Machine-learning estimates, not calculations

Formula, Theory, Work of separation [J/m^2]
tetragonal Mo₅Si₃(110)/tetragonal NbP(001) junction, surrogate r²SCAN+rVV10, 4.64